Neural-network predictions for materials that may not exist

- silver mercury tin telluride (Ag2HgSnTe4) (space group I-4), v_Ag, at the allowed chemical potentials that minimize its formation energy: ML-r²SCAN+rVV10 with HSE06 band edges (remark: further charges may be stable) defect formation energy at mid-gap 0.2 eV
- α-AlAsO4, Hf_Al, at the allowed chemical potentials that minimize its formation energy: ML-r²SCAN with HSE06 band edges (remark: further charges may be stable) defect formation energy at mid-gap 1.4 eV
- Ga8BiAs7 (space group F-43m), interstitial H: an ML model of the study of a defect (r²SCAN, against HSE06's band edges) (remark: further charges may be stable) ΔH_f of the defect at E_F = E_VBM + E_g/2 in its most favorable growth limit 1.9 eV
- intermetallic Ba2Sn (space group Pnma), C_Sn, at the allowed chemical potentials that minimize its formation energy: ML-r²SCAN with HSE06 band edges (remark: further charges may be stable) defect formation energy at mid-gap 2.4 eV
- ordered CdTe0.5S0.5 (space group P3m1), Mg_Cd, at the allowed chemical potentials that minimize its formation energy: ML-r²SCAN+rVV10 with HSE06 band edges (remark: further charges may be stable) defect formation energy at mid-gap 0.1 eV
- Fe2GaAlO6 (space group R3m), Ga vacancy: an ML model of the study of a defect (r²SCAN, against HSE06's band edges, with one trapped carrier's self-interaction removed) (remark: further charges may be stable) ΔH_f of the defect at E_F = E_VBM + E_g/2 in its most favorable growth limit 3.5 eV
- BaCu2Se2 (space group Pnma), Nd on Cu's site, in the growth that favours it most: ML-r²SCAN with HSE06 band edges (remark: further charges may be stable) defect formation energy at mid-gap 4.4 eV
- BaCu2GeSe4 (space group P3121), Sb_Ge, at the allowed chemical potentials that minimize its formation energy: ML-r²SCAN+rVV10 with HSE06 band edges (remark: further charges may be stable) defect formation energy at mid-gap 1.0 eV
- Lu2Hf2O7 (space group C2/m), interstitial Zn: an ML model of the study of a defect (r²SCAN, against HSE06's band edges) (remark: further charges may be stable) ΔH_f of the defect at E_F = E_VBM + E_g/2 in its most favorable growth limit 0.7 eV
- molybdenum sulfide (MoS2) (space group P63/mmc), Si_Mo, at the allowed chemical potentials that minimize its formation energy: ML-r²SCAN+rVV10 with HSE06 band edges (remark: further charges may be stable) defect formation energy at mid-gap 2.5 eV
- LaOF (space group P21/c), F_i, at the allowed chemical potentials that minimize its formation energy: ML-r²SCAN with HSE06 band edges (remark: further charges may be stable) defect formation energy at mid-gap -0.5 eV
- Er3AgPbS7 (space group P63), Al on Pb's site, in the growth that favours it most: ML-r²SCAN with HSE06 band edges (remark: further charges may be stable) defect formation energy at mid-gap 0.7 eV
- Ba4SnS5 (space group I4/m), Y on Ba's site, in the growth that favours it most: ML-r²SCAN with HSE06 band edges (remark: further charges may be stable) defect formation energy at mid-gap 0.1 eV
- magnesium cadmium selenide (Mg2CdSe3) (space group Cc), Se_i, at the allowed chemical potentials that minimize its formation energy: ML-r²SCAN+rVV10 with HSE06 band edges (remark: further charges may be stable) defect formation energy at mid-gap 1.6 eV
- Ag2GeS3 (space group Cmc21), Ga_Ge: an ML model of the study of a defect (r²SCAN, against HSE06's band edges) (remark: further charges may be stable) ΔH_f of the defect at E_F = E_VBM + E_g/2 in its most favorable growth limit 0.3 eV
- BPO4 (space group I-4), H_i, at the allowed chemical potentials that minimize its formation energy: ML-r²SCAN with HSE06 band edges (remark: further charges may be stable) defect formation energy at mid-gap 2.5 eV